Properties predicted by machine learning for materials that may not exist (not first-principles results):

Formula; Space group; Case; Theory; IP [eV]
Ga2SiTe; I-42d; (110) surface; ML-r2SCAN+rVV10; 4.99
Ag3CuS2; I41/a; (121) surface; ML-r2SCAN; 5.48
BaPbGeO4; P212121; (010) face; ML-r2SCAN; 6.09
InGe2Se; P-3m1; (0001) surface; ML-r2SCAN+rVV10; 5.33